Machine-learning estimates, not calculations

Q: What does surrogate r2SCAN+rVV10 give for Imma BaPbO3(121) on Fm-3m Na2Se(110)?
A: The work of separation W$_{sep}$ is 0.83 J/m2.

Task: estimate the surrogate r2SCAN+rVV10 result for Hf$_2$Ge(101) grown on SrAs(10$\bar{1}$0) (remark: this method failed a lab check: work of separation).
Answer: work of separation W$_{sep}$ 1.66 J/m2

Q: What does surrogate r2SCAN+rVV10 give for NdCd(100) grown on Co$_2$FeAl(110)?
A: The work of separation W$_{sep}$ is 3.1 J/m2.

Task: estimate the surrogate r2SCAN+rVV10 result for P213 CoSi(111) on P-3m1 CaMg2N2(0001) (remark: this method failed a lab check: work of separation).
Answer: work of separation W$_{sep}$ 2.53 J/m2

Q: What does surrogate r2SCAN+rVV10 give for Cmcm AgCuS(110) on Fd-3m C(100)?
A: The work of separation W$_{sep}$ is 1.33 J/m2.

Task: estimate the surrogate r2SCAN+rVV10 result for Pm-3n Mo3Ga(111) on Pnma SrY2O4(100) (remark: this method failed a lab check: work of separation).
Answer: work of separation W$_{sep}$ 1.67 J/m2

Task: estimate the surrogate r2SCAN+rVV10 result for ZrH$_2$(101) grown on ZnWO$_4$(110) (remark: this method failed a lab check: work of separation).
Answer: work of separation W$_{sep}$ 1.65 J/m2

Q: What does surrogate r2SCAN+rVV10 give for BaGeO$_3$(001) grown on Al$_4$CO$_4$(010)?
A: The work of separation W$_{sep}$ is 0.97 J/m2.